Machine-learning estimates, not calculations

zinc-blende AlAs [F-43m], Ga on Al's site next to interstitial Li by ML-HSE06 -> binding energy associated with Ga_Al(0) + Li_i(+1) → Ga_Al–Li_i(+1) 0.05 eV
Ga2O3 [C2/m], Co in interstitial configuration, q = 0, β-phase by surrogate r2SCAN -> migration barrier 0.09 eV